# Predictions of a model fitted to DFT for possibly hypothetical materials

We ran ML-r2SCAN on YSc7P40Pt24 (P63/mcm) and found that its λ × ρ0 is 55.7 ×10⁻¹⁶ Ω m².

When Ba2Au3Ga (Pmm2) is calculated with ML-r2SCAN, the λ × ρ0 is 19.9 ×10⁻¹⁶ Ω m².

When HfCo6Cu8Ge3 (C2/m) is calculated with ML-r2SCAN, the λ × ρ0 is 18.6 ×10⁻¹⁶ Ω m².

When Ni2RhZn3 (P4/mmm) is calculated with ML-r2SCAN, the λ × ρ0 is 13.7 ×10⁻¹⁶ Ω m².

When Ti4Cu6Bi3Sb2Te9 (P21/m) is calculated with ML-r2SCAN+rVV10, the λ × ρ0 is 51.8 ×10⁻¹⁶ Ω m².

We ran ML-r2SCAN on Nb32ZnAg3 (Pnnm) and found that its λ × ρ0 is 10.4 ×10⁻¹⁶ Ω m².

When Mn2FeNi (P4/mmm) is calculated with ML-r2SCAN, the λ × ρ0 is 13.2 ×10⁻¹⁶ Ω m².

We ran ML-r2SCAN on ThTcCo3 (P-6m2) and found that its λ × ρ0 is 19.3 ×10⁻¹⁶ Ω m².

When BaTi2FeIr2Al2 (P-4m2) is calculated with ML-r2SCAN, the λ × ρ0 is 24.3 ×10⁻¹⁶ Ω m².

We ran ML-r2SCAN on Sr2Ga2Al3 (C2/m) and found that its λ × ρ0 is 22.2 ×10⁻¹⁶ Ω m².

When HfTi2PtIr2Al3 (Amm2) is calculated with ML-r2SCAN, the λ × ρ0 is 69 ×10⁻¹⁶ Ω m².

We ran ML-r2SCAN on LaThMgZnSn3 (Pmc21) and found that its λ × ρ0 is 44.1 ×10⁻¹⁶ Ω m².

We ran ML-r2SCAN on Ca2FePdC (P4/mmm) and found that its λ × ρ0 is 39.5 ×10⁻¹⁶ Ω m².

When MnRh4Li2Si (P4/mmm) is calculated with ML-r2SCAN, the λ × ρ0 is 14.3 ×10⁻¹⁶ Ω m².

When Ir2ZnGa3 (Pmc21) is calculated with ML-r2SCAN, the λ × ρ0 is 19.9 ×10⁻¹⁶ Ω m².

When V4Rh5Zn (P4/mmm) is calculated with ML-r2SCAN, the λ × ρ0 is 9.5 ×10⁻¹⁶ Ω m².

We ran ML-r2SCAN on Sr3RhCu (P21/m) and found that its λ × ρ0 is 33.5 ×10⁻¹⁶ Ω m².

We ran ML-r2SCAN on La2YRuPtRh8 (Cm) and found that its λ × ρ0 is 14.5 ×10⁻¹⁶ Ω m².

When V8Ge2Ir (C2/m) is calculated with ML-r2SCAN, the λ × ρ0 is 19.6 ×10⁻¹⁶ Ω m².

When PtS (Cmcm) is calculated with ML-r2SCAN, the λ × ρ0 is 78 ×10⁻¹⁶ Ω m².

When As3Ru2Zn (P4/mmm) is calculated with ML-r2SCAN, the λ × ρ0 is 18.8 ×10⁻¹⁶ Ω m².

We ran ML-r2SCAN on Sc2La3Al5 (Cmc21) and found that its λ × ρ0 is 34.4 ×10⁻¹⁶ Ω m².

When Y3RuPtAgIn3 (P-6) is calculated with ML-r2SCAN, the λ × ρ0 is 17.7 ×10⁻¹⁶ Ω m².

We ran ML-r2SCAN on WVRuZn (R3m) and found that its λ × ρ0 is 33.4 ×10⁻¹⁶ Ω m².

When Mn2In4Zn3 (P-3m1) is calculated with ML-r2SCAN, the λ × ρ0 is 15.3 ×10⁻¹⁶ Ω m².

We ran ML-r2SCAN on Y10Ru4PtAu (Fmmm) and found that its λ × ρ0 is 27.4 ×10⁻¹⁶ Ω m².

When V6WCr5 (Cmmm) is calculated with ML-r2SCAN, the λ × ρ0 is 7.6 ×10⁻¹⁶ Ω m².

When Sc4In3Cu2Si2Rh5 (Pm-3) is calculated with ML-r2SCAN, the λ × ρ0 is 20.6 ×10⁻¹⁶ Ω m².

When Sr3CaIr2O9 (Pm-3) is calculated with ML-r2SCAN, the λ × ρ0 is 61.0 ×10⁻¹⁶ Ω m².

We ran ML-r2SCAN on Ca2MgIn3Ge4 (P-4m2) and found that its λ × ρ0 is 20.5 ×10⁻¹⁶ Ω m².

We ran ML-r2SCAN on Sr5Mg3In3Ga3Ag4 (Pnc2) and found that its λ × ρ0 is 23.3 ×10⁻¹⁶ Ω m².

We ran ML-r2SCAN on Sc3Cu2Ag3 (P-62m) and found that its λ × ρ0 is 15.9 ×10⁻¹⁶ Ω m².